Within ML-r²SCAN, La6ScFe2Pd17 [C2] is found to have a reflectance (650 nm) of 51.9 %.

Within ML-r²SCAN, La$_5$Mg [P4/mmm] is found to have a reflectance (650 nm) of 66.2 %.